Properties predicted by machine learning for materials that may not exist (not calculations).

- monolayer ZrNCl on Cu(110): ML-r²SCAN+rVV10 work of separation without relaxation 0.51 J/m2
- V2Ag6C (R-3m), (0001) surface: ML-r2SCAN meta-GGA electron work function 4.27 eV
- C6H4Br2N2NiF (Pmma): ML-r²SCAN+rVV10 (remark: without LO-TO splitting) maximum zone-center phonon frequency (no LO-TO splitting) 3330 cm⁻¹
- a-SiO2/a-HfO2 interface with Mg–Tm oxide interlayer (cation ratio 50:50, total cation dose 3.6×10¹⁴ cm⁻²): ML-r2SCAN meta-GGA (remark: a learned potential made the glass; this method failed a lab check; the HfO2 is largely crystalline) ΔVt -0.286 V
- crystalline RuTa/a-Al2O3 stack: ML-r2SCAN meta-GGA (remark: a learned potential made the glass; this method failed a lab check) effective workfunction Φ_eff 4.24 eV
- C13H11N3O3S (C2): ML-r2SCAN meta-GGA static k value 4.11
- Fe6MnGa (R3m), (0001) surface: ML-r2SCAN meta-GGA E_surf 2.07 J/m2
- a-Te0.57Ge0.26Si0.17: an ML model of a learned potential density 4.79 g/cm³
- Sb4TeS5 (Pmn21), neutral S vacancy, S-rich: ML-r2SCAN meta-GGA defect formation enthalpy ΔHf 1.28 eV
- La2PtP2 (P63/mmc): ML-r2SCAN meta-GGA elastic shear modulus 45.4 GPa
- Sr5Al13Zn5Pd4 (C2/m): ML-r2SCAN meta-GGA incompressibility 70 GPa
- Sn (I41/amd), dilute solid solution of scandium: ML-r2SCAN meta-GGA dissolution energy from the elemental solute -0.62 eV